Values estimated by a neural network for possibly hypothetical materials (not first-principles results).

[ML-HSE06] monoclinic Zr₄O₆(OH)₄·H₂O (C2/c, no. 15): electronic permittivity = 3.57
[ML-r2SCAN+rVV10] non-crystalline Ti₀.₅₈Zr₀.₂₇Al₀.₁₅Ox (remark: a learned potential made the glass): formation energy = -3.39 eV/atom
[ML-r2SCAN+U+rVV10] tetragonal Ca₂VH₃Br (P4/nmm, no. 129): energy of formation = -0.89 eV per atom
[ML-DD-RSH-CAM] Y3InS6 (Cmc21), In on S's site (remark: further charges may be stable): transition level above valence band (0/-1) = 2.76 eV
[ML-r2SCAN+U] orthorhombic NiAl₂GeO₆ (Pna2₁, no. 33), at 300 K: isotopically pure lattice thermal conductivity = 9.7 W/(m K)
[ML-r2SCAN+rVV10 with HSE06 band edges] tetragonal NbP(101)/rhombohedral NaHoS₂(101̄1) (remark: this method failed a lab check; 4f levels left out): electron barrier = 0.81 eV
[ML-r2SCAN+rVV10 with HSE06 band edges] monoclinic magnesium beryllium zinc selenide (MgBe₂ZnSe₄) (P2₁, no. 4), V_Mg center, in the growth that favours it most (remark: further charges may be stable): formation energy with Fermi level in mid gap = 0.48 eV
[ML-HSE06] monoclinic SrGa₂SiO₆ (P2₁/c, no. 14), Ga_Sr center (remark: further charges may be stable): transition level above valence band (+1/0) = 3.26 eV